{"compound": "Ba2I2Br2ClF", "space_group": "P1", "method": "ML-r²SCAN+rVV10", "m_h* (DOS) [m_e]": 4.8}
{"compound": "Sc5Au2B2", "space_group": "#64", "method": "ML-r²SCAN", "unscreened Drude plasma frequency ħω_p [eV]": 2.21}